Estimates for ideal, clean interfaces

- L12 ScRh3 (100)/monoclinic CuAl (10-1) junction: ML-r2SCAN+rVV10 interface separation energy 5.1 J m-2
- tetragonal MgF2 (100)/rhombohedral SrNiF6 (11-20) junction: ML-r2SCAN+rVV10 interface separation energy 0.4 J m-2
- cubic RuAl (110)/tetragonal CrO2 (110) junction: ML-r2SCAN+rVV10 interface separation energy 2.4 J m-2
- cubic Sc3InN (111)/cubic TiW (100) [bcc (100)] junction: ML-r2SCAN+rVV10 interface separation energy 3.1 J m-2
- cubic Fe (110)/tetragonal Ba2OTe (001) junction: ML-r2SCAN+rVV10 (remark: this method failed a lab check: work of separation) interface separation energy 0.8 J m-2
- Cmc21 MoP2(010) on Pnma ZrGe(001): ML-r2SCAN+rVV10 interface separation energy 1.7 J m-2
- rock-salt NdTe (100)/cubic FeCo (110) junction: ML-r2SCAN+rVV10 interface separation energy 2.1 J m-2
- rhombohedral CrCl3 (0001)/cubic CsF (100) junction: ML-r2SCAN+rVV10 interface separation energy 0.2 J m-2
- orthorhombic CuSbS2 (001)/cubic KCl (100) junction: ML-r2SCAN+rVV10 interface separation energy 0.2 J m-2
- F-43m InP(111)A on P-3m1 CaMg2Sb2(0001): ML-r2SCAN+rVV10 interface separation energy 0.9 J m-2
- tetragonal MoO2 (100)/tetragonal NbPd3 (112) junction: ML-r2SCAN+rVV10 interface separation energy 2.3 J m-2
- orthorhombic BeSiN2 (010)/rock-salt KI (110) junction: ML-r2SCAN+rVV10 interface separation energy 0.4 J m-2